Estimates, from a fitted model

Columns: ML-estimated refractive index; ML-estimated Debye temperature [K]; ML-estimated volume per atom [Å³ per atom]; ML-estimated Young's modulus [GPa]; ML-estimated point of fusion [K]
Nd₂Ti₃Nb₂O₁₄ 2.27 473 12.42 171 1920
ZnFe2SnF10 1.50 358 12.98 72 1049
MnZn₃BH₄O₆ 1.75 378 10.15 71 935
Rb2MgW2O14H12 (P21/c) 1.61 275 11.75 32.9 629
Al₀.₃₉Ga₀.₆₁As 3.21 351 22.6 109 1479
K3Au2As3O12 1.76 255 16.17 46.3 954
NiRhF₆ 1.74 327 11.98 66 863
Li₈Sn₀.₉₉Si₀.₀₁O₆ 1.72 678 8.78 152 1510
CsVH₆ 1.73 223 14.21 20.3 642
Mn3FeI6Br3 2.15 131 33.3 20.7 720
Cd₂ZnV₂(H₂O₅)₂ 1.94 357 10.99 76 952
NaSc₂AlSi₂O₉ 1.76 690 11.21 186 1777
Na₂GeFeP₃O₁₂ 1.68 509 12.15 102 1117
K2BaS2O8 1.58 337 14.66 53 1161
CdMg(CS3)2 2.23 272 19.68 42.7 879
Ba₂Rb₂S₃O₁₂ 1.58 287 15.79 46.2 1138
Rb₀.₉₇K₀.₀₃Cl 1.49 168 35.8 19.5 960
Na₂Mg₂Cr₂.₇Fe₀.₃O₁₂ 1.92 420 13.17 73 1045
Li₂Ni₂Cr₃O₁₂ 2.07 452 11.69 93 1147
Ce0.9Eu0.1O1.925 2.38 437 13.49 206 2674
cubic Tl₂PbBr₆ (Fm3̄m) 2.30 109 32.7 19.7 642
Cu₀.₈₇Ge₀.₁₃O 2.50 355 11.54 88 1356
ordered KMo₀.₅W₀.₅O₃ 1.32 508 12.53 233 1731
KW(GeO₃)₂ 1.80 362 14.55 97 1435
RbZnPdCl₅ 1.72 164 28.1 18.4 648
Li₂PbCl₆ 1.87 184 23.4 22.0 586
KW₃Cl₇O₁₀ 1.89 176 20.6 22.8 515